# Neural-network predictions for known or invented materials

Crystal	Symmetry	Case	Method	Remark	Result
GaZrCr3O8	P63mc	-	ML-r2SCAN+U	-	formation energy -2.62 eV/atom
molybdenum containing dissolved iodine at 800 kelvin	-	-	ML-r²SCAN	-	free energy of segregation to grain boundaries -1.70 eV
BaAl7Ge9Sb7Te10	P-1	-	ML-r2SCAN+rVV10	-	formation energy -0.30 eV/atom
melt-quenched amorphous Ta–B (72 at.% Ta and 28 at.% B)	-	-	ML-r²SCAN	a learned potential made the glass	formation energy -0.17 eV/atom
calcium pyrotantalate (Ca2Ta2O7)	C2/m	W(Ta), at the allowed chemical potentials that minimize its formation energy	ML-r2SCAN with HSE06 band edges	further charges may be stable	formation energy with Fermi level in mid gap 0.03 eV
barium orthostannate (Ba2SnO4)	I4/mmm	N(O)	ML-r2SCAN with HSE06 band edges	further charges may be stable	transition level above valence band (0/-1) 2.21 eV
junction between KNbO3 and BaHfxTi1−xO3 (x = 0.25), coherently strained to (001)-oriented GdScO3	-	-	an ML model of a dielectric-dependent hybrid with spin–orbit coupling	this method failed a lab check	electron barrier from the first layer into the second 0.49 eV
monoclinic YNbO4 (010) with a tetragonal TaRu (101) overlayer	-	-	ML-r2SCAN+rVV10 with HSE06 band edges	this method failed a lab check	electron barrier 0.72 eV
BaMg3Si2S8	P4/mmm	-	ML-HSE	-	predicted band gap 3.57 eV
WRuS4	Cmm2	S(W)	ML-DD-RSH-CAM	further charges may be stable	transition level above valence band (0/-1) 0.88 eV
CuCo3	R-3m	-	ML-GGA-PBEsol	-	shear modulus 102 GPa
orthorhombic CaBr2 (100) on hexagonal Ba4Ta2O9 (10-12)	-	-	ML-r2SCAN+rVV10	this method failed a lab check	work of separation 0.76 J/m²
TiNi2Ga on CdS(10-10)	-	-	ML-r²SCAN	-	interface energy 0.12 J/m²
K5Na6Li4Ni3Pb2O10	P21	-	ML-HSE	-	predicted band gap 1.89 eV
Nb3CrAl4	I-42m	-	ML-r²SCAN	-	predicted band gap 0.00 eV
Na3YBi2	P-3m1	-	ML-r²SCAN	-	hole mass 0.256 m_e
Sc5PdAl4	P63mc	-	ML-r2SCAN, from the Fermi surface	-	mean plasma frequency 2.58 eV
Ba3Ga6Si2O16(021) surface	C2	-	ML-r²SCAN	-	surface energy 1.12 J/m2
amorphous Si82Al13La5 oxynitride with 30% N	-	-	ML-HSE	a learned potential made the glass	predicted gap with tail states 4.59 eV
ScGa2 on Si(001), with segregated Al	-	-	ML-r2SCAN with HSE06 band edges	this method failed a lab check	electron barrier 0.22 eV
H2Cd24Te13Se13	R3	(10-14) surface	ML-r²SCAN	-	surface energy 0.30 J/m2
ordered Mg0.25Zn0.75Te0.25Se0.75(010) surface	P-1	-	ML-r2SCAN+rVV10	-	ionization energy 5.97 eV
InSe (0001) [P-6m2] with a hexagonal NiSb (10-10) overlayer	-	-	ML-r2SCAN+rVV10 with HSE06 band edges	this method failed a lab check	electron barrier 0.13 eV
HfAlNiO6	P42nm	-	ML-HSE	-	predicted band gap 1.46 eV
K3Na2In4I9	Immm	interstitial Ru	an ML model of the study of a defect (r2SCAN+rVV10, against HSE06's band edges, with one trapped carrier's self-interaction removed)	further charges may be stable	defect's formation energy in mid-gap, under the growth that favours it 3.02 eV
MgAlON(010) surface	Pmc21	from the bulk band edges	ML-HSE	-	ionization energy 5.15 eV
junction between In0.5Al0.4375Ga0.0625P and GaAs1−xPx (x = 0.75), coherently strained to (001)-oriented GaP	-	-	ML-HSE06 with spin–orbit coupling	this method failed a lab check	electron barrier from the first layer into the second 0.40 eV
LaCu2Ge2	I4/mmm	(103) surface	ML-r²SCAN	-	adsorption energy of O by r2SCAN -1.03 eV
Zr6Sc14IrO36	C2	V(Sc) migration, ion charge: 3, path: the easiest	ML-r2SCAN on a learned potential's paths	-	migration barrier 2.32 eV
cubic Cs2PbCl6 (110) with a cubic MgAg (100) overlayer, fit 2	-	-	ML-r2SCAN+rVV10 with HSE06 band edges	this method failed a lab check	electron barrier -0.21 eV
a-Al2O3 covered by Mn3Zr	-	-	ML-r²SCAN	a learned potential made the glass	unrelaxed work of separation 2.91 J/m²
NbIrZn	F-43m	-	ML-r²SCAN	-	shear modulus 40.2 GPa